Machine-learning estimates, not calculations

Within estimated hybrid DFT (HSE06), Ca on Ce's site next to La on Ce's site in ceria (CeO2) (Fm-3m) is found to have a complex binding energy (positive means attraction) for neutral defects of 0.83 eV. A complex of a C atom occupying a Si lattice site and a Li atom occupying a Si lattice site in beta-silicon nitride was studied in ML-estimated hybrid DFT (HSE06), where its complex binding energy (positive means attraction) for (C_Si-Li_Si)^× from C_Si^× + Li_Si^× equals 1.78 eV. Within ML-predicted hybrid DFT (HSE06), a complex of the Cu interstitial and the O interstitial in zinc-blende Si0.5Ge0.5 (ordered alloy) is found to have a complex binding energy (positive means attraction) for Fermi level at the valence band maximum of 0.33 eV. A complex of the Cl interstitial and the H interstitial in hafnon (hafnium silicate) was studied in surrogate hybrid DFT (HSE06), where its complex binding energy (positive means attraction) for (Cl_i-H_i)^× from Cl_i′ + H_i^• equals 1.38 eV. Within ML-estimated hybrid DFT (HSE06), a complex of a Cu atom occupying a La lattice site and the Mn interstitial in rhombohedral LAO is found to have a complex binding energy (positive means attraction) for (Cu_La-Mn_i)^•• from Cu_La′ + Mn_i^••• of 2.51 eV. Within estimated hybrid DFT (HSE06), Sb on In's site next to interstitial N in zinc-blende InP (F-43m) is found to have a complex binding energy (positive means attraction) for (Sb_In-N_i)^• from Sb_In^• + N_i^× of 1.14 eV. A complex of a Ge atom occupying an Y lattice site and the Cu interstitial in C-type yttria was studied in ML-hybrid DFT (HSE06), where its complex binding energy (positive means attraction) for (Ge_Y-Cu_i)^× from Ge_Y′ + Cu_i^• equals 1.18 eV. Within ML-estimated hybrid DFT (HSE06), a complex of a Ga-on-O antisite defect and a Ga vacancy defect in beta-gallium(III) oxide is found to have a complex binding energy (positive means attraction) for (Ga_O-Vac_Ga)^• from Ga_O^••• + Vac_Ga′′ of 6.16 eV. C on Ga's site next to Re on Ga's site in wurtzite GaN (P63mc) was studied in ML-estimated hybrid DFT (HSE06), where its complex binding energy (positive means attraction) for Fermi level in the middle of the gap equals 0.24 eV. A complex of a Lu atom occupying a Ti lattice site and a Re atom occupying a Ti lattice site in rutile titanium dioxide was studied in surrogate hybrid DFT (HSE06), where its complex binding energy (positive means attraction) for (Lu_Ti-Re_Ti)^•• from Lu_Ti′ + Re_Ti^••• equals 0.26 eV. A complex of an Y atom occupying an Al lattice site and the Be interstitial in aluminum nitride was studied in ML-estimated hybrid DFT (HSE06), where its complex binding energy (positive means attraction) for (Y_Al-Be_i)^•• from Y_Al^× + Be_i^•• equals 0.5 eV. Within surrogate hybrid DFT (HSE06), a complex of a Be atom occupying a Mg lattice site and a F atom occupying an O lattice site in magnesium oxide is found to have a complex binding energy (positive means attraction) for (Be_Mg-F_O)^• from Be_Mg^× + F_O^• of 0.49 eV. A complex of the Na interstitial and the O interstitial in silicon was studied in ML-predicted hybrid DFT (HSE06), where its complex binding energy (positive means attraction) for Fermi level at the conduction band minimum equals 0.35 eV. C on Al's site next to Sn on Al's site in alpha-Al2O3 (R-3c) was studied in ML-predicted hybrid DFT (HSE06), where its complex binding energy (positive means attraction) for (C_Al-Sn_Al)′′′′ from C_Al′′′ + Sn_Al′ equals 1.8 eV. Within estimated hybrid DFT (HSE06), F on S's site next to Ge on W's site in 2H-WS2 (P63/mmc) is found to have a complex binding energy (positive means attraction) for neutral defects of 1.58 eV. Cl on S's site next to K on Zn's site in zinc-blende ZnS (F-43m) was studied in surrogate hybrid DFT (HSE06), where its complex binding energy (positive means attraction) for Fermi level in the middle of the gap equals 0.86 eV.